Machine-learning estimates, not calculations

ML-HSE06 run on GaP, interstitial vanadium diffusion, q = 0 finished: migration barrier = 1.13 eV
ML-predicted r2SCAN run on Y2O3, Ni on interstitial sites carrying total charge +1, bixbyite finished: migration energy = 0.92 eV
ML-predicted r2SCAN run on GeO2 in P42/mnm, palladium migration by the interstitial mechanism, rutile, charge +2 finished: hopping barrier for long-range diffusion = 0.95 eV
ML-predicted r2SCAN run on La2O3, Si on interstitial sites with charge -2, hexagonal finished: hopping barrier for long-range diffusion = 1.21 eV
ML-predicted HSE06 run on Al2O3, Mo interstitial in the +1 charge state, corundum finished: rate-limiting migration barrier = 3.03 eV
ML-estimated r2SCAN run on ZnTe in F-43m, Sc migration by the vacancy mechanism, zinc-blende, on Zn's site, paired with a vacancy of Zn, charge -1 finished: migration barrier = 1.37 eV
ML-predicted r2SCAN run on HfO2 in P21/c, N interstitial, q = -3, monoclinic finished: kinetic barrier to long-range diffusion = 2.28 eV
ML-estimated HSE06 run on CdTe in F-43m, mobile interstitial Co [0], zinc-blende finished: migration enthalpy = 0.39 eV
surrogate r2SCAN run on Y3Al5O12 in Ia-3d, Sn interstitial [+4], garnet finished: migration enthalpy = 1.65 eV
ML-estimated r2SCAN run on TiC in Fm-3m, In migration by the vacancy mechanism, rock-salt, on C's site, paired with a vacancy of C finished: migration barrier = 5.18 eV
ML-predicted HSE06 run on SrTiO3 in I4/mcm, migration of interstitial rhenium, tetragonal, charge +2 finished: energy barrier for diffusion (excluding formation) = 2.14 eV
ML-estimated r2SCAN run on tetragonal ZrO2, interstitial Ge carrying total charge -2 finished: long-range migration barrier = 1.25 eV
ML-r2SCAN run on rock-salt MgO, interstitial As atom with charge +1 finished: migration barrier = 0.86 eV
ML-HSE06 run on LaAlO3 in R-3c, Bi in interstitial configuration in the +5 charge state, rhombohedral finished: diffusion barrier = 2.74 eV
estimated r2SCAN run on GaAs in F-43m, C on interstitial sites in the -2 charge state, zinc-blende finished: long-range migration barrier = 1.03 eV
surrogate r2SCAN run on zinc-blende AlAs, +2 state of Ru in interstitial configuration finished: rate-limiting migration barrier = 1.58 eV
surrogate r2SCAN run on bixbyite Sc2O3, O-site Cl with an adjacent O vacancy [+1] finished: kinetic barrier to long-range diffusion = 2.96 eV
ML-r2SCAN run on Rh in Fm-3m, S migration by the vacancy mechanism, fcc, on Rh's site, paired with a vacancy of Rh finished: activation energy for migration = 1.2 eV
estimated r2SCAN run on fluorite CaF2, Hf_Ca–V_Ca pair [0] finished: diffusion barrier = 2.93 eV
ML-r2SCAN run on orthorhombic Si2N2O, -1 state of As_N with a neighbouring V_N finished: energy barrier for diffusion (excluding formation) = 4.49 eV
ML-r2SCAN run on β-Ga2O3, C interstitial [+2] finished: migration barrier = 1.27 eV
ML-predicted HSE06 run on WSe2, mobile interstitial Ba in charge state +2, bulk 2H finished: rate-limiting migration barrier = 1.53 eV
surrogate r2SCAN run on zinc-blende ZnSe, Au interstitial carrying total charge +1 finished: long-range migration barrier = 0.45 eV
estimated HSE06 run on bulk 2H-MoS2, Cl atom at an interstitial site in charge state -1 finished: activation energy for migration = 0.92 eV